## SnO2 (C2/m), (100) face
ML-r2SCAN results
E_vac − E_VBM: 8.13 eV

## Hf2AgAsO2F12 (C2/c), (110) face
ML-r2SCAN results
E_vac − E_VBM: 8.74 eV

## Tl2Mg3Te4 (Pnma), (112) surface
ML-r2SCAN results
E_vac − E_VBM: 5.14 eV

## ThNb3O6 (R-3), (10-11) surface
ML-r2SCAN results
E_vac − E_VBM: 3.82 eV